A fitted model's guesses for real and hypothetical materials (not calculations):

Ca6Fe3Sb4O7 in I4/mmm by ML-r2SCAN+rVV10 => least unscreened plasma energy over polarisations 0.10 eV
monoclinic Sn₁₅MgSb₁₈Se₃ in C2 by ML-r2SCAN+rVV10 => least unscreened plasma energy over polarisations 0.65 eV